# Surrogate-model predictions for known or invented materials (not first-principles results)

TiNbPd4 (Pmmm) | ML-r2SCAN meta-GGA | plasma frequency: 4.8 eV
Y2NiCu4Ga3 (P-4m2, no. 115) | ML-r2SCAN meta-GGA | plasma frequency: 4.9 eV
ZrTi2N3 (Fddd, no. 70) | ML-r2SCAN meta-GGA | plasma frequency: 6.5 eV
Ta4CTh2 (Pbam, no. 55) | ML-r2SCAN meta-GGA | plasma frequency: 3.1 eV
Sr2Pd3 (Cmcm, no. 63) | ML-r2SCAN meta-GGA | plasma frequency: 2.7 eV
RhIrAl2 (Fm-3m, no. 225) | ML-r2SCAN meta-GGA | plasma frequency: 4.7 eV
La3RhTe (Pnma, no. 62) | ML-r²SCAN+rVV10 | plasma frequency: 1.6 eV
BaTiRhP2 (I-4m2) | ML-r2SCAN meta-GGA | plasma frequency: 2.7 eV
Mo3Ru13 (Amm2, no. 38) | ML-r2SCAN meta-GGA | plasma frequency: 5.3 eV
Ba2Au3In4Bi (P-4m2, no. 115) | ML-r2SCAN meta-GGA | plasma energy in r2SCAN: 3.8 eV
MnTaTe2 (P21/c) | ML-r2SCAN meta-GGA | plasma frequency: 1.2 eV
Sc2AlGa4B3 (P4/mmm) | ML-r2SCAN meta-GGA | plasma frequency: 4.6 eV
MoCoRu2 (P3, no. 143) | ML-r2SCAN meta-GGA | plasma frequency: 3.3 eV
MgPt3Zn2 (Cmmm) | ML-r²SCAN, from the Fermi surface | mean plasma frequency: 6.8 eV
SrCaZn8Cu8 (I4/m, no. 87) | ML-r2SCAN meta-GGA | plasma frequency: 5.1 eV
YAlAgSi2 (I-4m2, no. 119) | ML-r2SCAN meta-GGA | plasma frequency: 4.8 eV